Estimated by a model fitted to DFT

| Formula | Space group | System | Functional | Result |
|---|---|---|---|---|
| monoclinic ZrO2 | No. 14 | As–vacancy pair moving on the O sublattice, +1 charge state | surrogate HSE06 | migration barrier 2.64 eV |
| Si | - | interstitial vanadium atom neighboring a Li substitutional | estimated HSE06 | binding energy (positive if they attract) (Li_Si(-1) + vanadium_i(0) → Li_Si–vanadium_i(-1)) 1.75 eV |